Estimates, from a fitted model

For each compound: ML-estimated lattice constant c [ångströms]; ML-estimated formation enthalpy [eV/atom]
SbOBr0.9I0.1 [P4/nmm], 8.58 -1.1
Nd2Ti2Se2O5 [I4/mmm], 22.39 -3.1
tetragonal YIn2Rh2 [#139], 9.26 -0.65
Ho2TmO4F [P4/mmm], 11.04 -4.0
tetragonal K0.43Sr0.57Fe2As2 [#139], 15.05 -0.50
trigonal Sn0.8051Ba0.0249V0.155S2 [#164], 10.12 -0.59
rhombohedral Rb3Dy2Br9 [#167], 16.31 -2.2
tetragonal Si3In15Co2 [#127], 7.32 -0.06
rhombohedral CsHfF6 [#148], 9.41 -3.6
hexagonal Ti0.4Hf0.6 [#194], 6.54 -0.04
rhombohedral CsCo0.95Ir0.05O2 [#166], 11.39 -1.4
hexagonal Sc6CrTe2 [#189], 4.115 -0.70
Sc2In2FeIr5 [P4/mbm], 5.18 -0.59
hexagonal NaY3F10 [#186], 10.60 -4.2
Cu2ZrSn2 [P-3m1], 9.28 -0.36
trigonal ZnAlGeCl [#156], 12.73 -0.61
Mn2GaC [P63/mmc], 11.67 -0.15
tetragonal V5GaSn2 [#140], 6.13 -0.24
rhombohedral KMn(NO2)3 [#146], 10.27 -0.8
hexagonal MnAuGe [#186], 6.33 -0.15
hexagonal Ag3Sn0.9Si0.1 [#194], 6.40 -0.03
tetragonal LaCuPO [#129], 8.75 -2.0
hexagonal Ca3InIr2O9 [#194], 11.10 -2.1
hexagonal Mn2.8Co0.2Sn0.5P0.5 [#191], 6.83 -0.23
NaPPdO4 [I4/mcm], 7.20 -2.0
tetragonal Pr0.1La0.9Zn0.6Sb2 [#129], 10.75 -0.9
Sr3ErCoO6 [R-3c], 11.98 -2.9
tetragonal Ga2.95FeGe0.05 [#136], 6.10 -0.22
trigonal Al1.75Sn1.25Ni2 [#164], 5.04 -0.46
tetragonal BeBi2Cu2O8Sr2 [#139], 12.38 -1.9
Ba3ZnIr2O9 [P63/mmc], 14.79 -2.0
rhombohedral Ca6Mo2H4S4Br5 [#148], 18.08 -1.6